Estimated by a model fitted to DFT

ML-r²SCAN+rVV10 run on tetragonal FePt(101)/orthorhombic Te2SO7(110) junction (remark: this method failed a lab check: work of separation) finished: work per unit area to separate the interface into two free surfaces = 0.96 J m⁻²
ML-r²SCAN+rVV10 run on cubic YNi2(110)/tetragonal Pt2Si(112) junction finished: work per unit area to separate the interface into two free surfaces = 3.77 J m⁻²
ML-r²SCAN+rVV10 run on orthorhombic V2C(010)/tetragonal NbRu(110) junction finished: work per unit area to separate the interface into two free surfaces = 5.05 J m⁻²
ML-r²SCAN+rVV10 run on Pm-3m HoHg(111) on R-3m MoB2(10-14) finished: work per unit area to separate the interface into two free surfaces = 2.71 J m⁻²
ML-r²SCAN+rVV10 run on cubic CdTe(111)B/rhombohedral Bi2Te3(0001) junction finished: work per unit area to separate the interface into two free surfaces = 0.34 J m⁻²
ML-r²SCAN+rVV10 run on tetragonal IrO2(110)/hexagonal PtSb(10-11) junction finished: work per unit area to separate the interface into two free surfaces = 1.9 J m⁻²
ML-r²SCAN+rVV10 run on Y(0001) bonded to MoSi2(110) (remark: this method has passed no lab check, and failed one on pairs that react) finished: reversible work per unit area to separate the interface into two free surfaces = 3.08 J m⁻²
ML-r²SCAN+rVV10 run on cubic ThRh3(100)/TaN(10-10) [P-6m2] junction finished: work per unit area to separate the interface into two free surfaces = 3.34 J m⁻²